ML-r²SCAN predicts that non-crystalline Si0.84La0.16O1.349N0.381 (remark: a learned potential made the glass) has a formation energy of -2.57 eV per atom.
ML-HSE predicts that amorphous Si55Ta27Al13Y5 oxynitride with 17% N (remark: a learned potential made the glass) has an estimated band gap including tail states of 3.90 eV.
ML-r2SCAN+rVV10 with HSE06 band edges predicts that YTaO4 (001)/RbLuS2 (10-11) has a band offset VBM(YTaO4) − VBM(RbLuS2) of -2.75 eV.
ML-r2SCAN with HSE06 band edges gives the PtSi/H-terminated diamond (001) interface (remark: this method failed a lab check) an electron barrier height of 4.90 eV.
ML-r2SCAN on a learned potential's paths predicts that Pd diffusion via vacancies in Ta5Pd2 in I4/mmm, no. 139 (path: the easiest) has a migration energy of 1.11 eV.
ML-r2SCAN+rVV10 predicts that ScPdSn in P-62c has an intraband plasma frequency of 2.07 eV.
ML-r2SCAN with HSE06's shift predicts that amorphous Ta64Al21Hf15 oxide (remark: a learned potential made the glass; this method failed a lab check) has an estimated Tauc bandgap E_g of 4.80 eV.
ML-r2SCAN+rVV10 predicts that SnSe2 (0001)/AgCd2GaS4 (100) (remark: this method failed a lab check) has a work of separation of 0.23 J m⁻².
ML-r2SCAN+rVV10 gives non-crystalline Na0.82Al0.18O0.369N0.207 (remark: a learned potential made the glass) a density (d) of 2.75 g cm⁻³.
ML-r2SCAN+rVV10 gives CH2BrI in Pna2_1, no. 33 an average electron effective mass of 2.46 m_e.
ML-r2SCAN+U gives V3Cu3Ge3MoO11 in C2, no. 5 a heat of formation of -1.66 eV per atom.
ML-r2SCAN+U gives LaScGe2O7 (110) in P2_1/c, no. 14 an E_surf of 1.09 J m⁻².
ML-r2SCAN with HSE06 band edges gives Ba-site Na (Na_Ba) in BaCd2USb4 in P3_121, no. 152 (remark: further charges may be stable) a (-/0) thermodynamic transition level above the valence band edge of 0.03 eV.
ML-HSE06 with spin–orbit coupling predicts that the interface of InxAl1−xP (x = 0.875) with In0.6875Al0.125Ga0.1875P, pseudomorphic on InP(110) (remark: this method failed a lab check) has a band offset CBM(In0.6875Al0.125Ga0.1875P) − CBM(In0.875Al0.125P) of -0.04 eV.
ML-r2SCAN+rVV10 gives Sc3SbSe (101) in C2/c, no. 15 a work function φ of 3.40 eV.
ML-r²SCAN predicts that Ti5FeAs2 in I4/mcm, no. 140 has a heat of formation of -0.68 eV per atom.